Properties predicted by machine learning for known or invented materials.

Compound & Space group & Case & Theory & Result \\
\hline
(11-20)-oriented Ba3InNiPoP31 surface & R3m & - & an ML model of the study of adsorption in HSE06 (starting from r²SCAN's structures) & CO adsorption energy (HSE06) -0.56 eV \\
(31-2)-oriented Ag5Ga4Pd2 surface & C2/m & - & an ML model of the study of adsorption in HSE06+D4 (starting from r²SCAN's structures) & ΔE_ads of O (HSE06-D4) 0.43 eV \\
In2CrS4 & Imma & (110) surface & ML-r²SCAN & r²SCAN ΔE_ads(N) 1.27 eV \\
(110)-oriented ordered Hf0.5Ti0.5O surface & P4/mmm & - & an ML model of the study of adsorption in HSE06 (starting from r²SCAN's structures) & DFT-HSE06 adsorption energy of atomic oxygen -2.09 eV \\
(100)-oriented MnFeRh18W4 surface & I-4m2 & - & ML-RPBE & RPBE-calculated nitrogen adsorption energy ΔE_N* -0.79 eV \\
(01-15)-oriented Fe2Co2Al surface & R-3m & - & an ML model of the study of adsorption in HSE06 (starting from r²SCAN+rVV10's structures) & CO adsorption energy (HSE06) -1.76 eV \\
Fe5Sb2 & Ibam & (021) surface & an ML model of the study of adsorption in HSE06+D4 (starting from r²SCAN's structures) & ΔE_ads of H (HSE06-D4) -0.72 eV \\
(100)-oriented TiV2O7 surface & Pa-3 & - & ML-RPBE & RPBE-calculated hydrogen adsorption energy ΔE_H* -0.42 eV \\
(10-10)-oriented BaIr5 surface & P6/mmm & - & ML-RPBE & RPBE-calculated hydrogen adsorption energy ΔE_H* -0.57 eV \\
(011)-oriented Zr3SnC surface & Cmcm & - & an ML model of the study of adsorption in HSE06+D4 (starting from r²SCAN+rVV10's structures) & CO adsorption energy (HSE06+D4) -3.05 eV \\
YNi2Sn & Pmma & (100) surface & ML-RPBE & RPBE-calculated nitrogen adsorption energy ΔE_N* -0.68 eV \\
Co2Rh3Pt3 & Pmmm & (103) surface & ML-RPBE & RPBE-calculated hydrogen adsorption energy ΔE_H* -0.39 eV \\
(101)-oriented Sc2Mg2Co surface & I4/mmm & - & an ML model of the study of adsorption in HSE06+D4 (starting from r²SCAN's structures) & CO adsorption energy (HSE06+D4) -2.52 eV \\
(150)-oriented Ca4ZnO5 surface & Cmc2_1 & - & an ML model of the study of adsorption in HSE06 (starting from r²SCAN's structures) & DFT-HSE06 adsorption energy of atomic hydrogen 0.30 eV \\
(0001)-oriented Mg3CrO4 surface & P-3m1 & - & an ML model of the study of adsorption in HSE06 (starting from r²SCAN's structures) & DFT-HSE06 adsorption energy of atomic hydrogen -0.52 eV \\
LaAl3Zn3Cr9 & P-3m1 & (10-11) surface & ML-r²SCAN & r²SCAN ΔE_ads(N) -1.84 eV \\
(110)-oriented Sr6Si2ON surface & Fm-3m & - & ML-RPBE & RPBE-calculated nitrogen adsorption energy ΔE_N* -0.40 eV \\
(10-11)-oriented ScZr2Fe9 surface & R-3m & - & ML-RPBE & ΔE_OH* (RPBE) -1.62 eV \\
(110)-oriented Mg3PdSb8 surface & P2/m & - & ML-RPBE & RPBE-calculated hydrogen adsorption energy ΔE_H* 0.27 eV \\
W2Be3Si & P63/mmc & (20-21) surface & ML-RPBE & ΔE_OH* (RPBE) -1.20 eV \\
(10-10)-oriented Nb3Se4 surface & P6_3/m & - & ML-BEEF-vdW, on RPBE's structures & CO adsorption energy (BEEF-vdW) -2.17 eV \\
(100)-oriented gadolinium disilicide surface & Fd-3m & - & ML-RPBE & ΔE_CO* (RPBE) -0.55 eV \\
(0001)-oriented NaGe9C6S6 surface & P-31m & - & ML-RPBE & RPBE-calculated nitrogen adsorption energy ΔE_N* 2.35 eV \\
(010)-oriented Ni5AuZn6 surface & Cmmm & - & ML-RPBE & RPBE-calculated nitrogen adsorption energy ΔE_N* 1.14 eV \\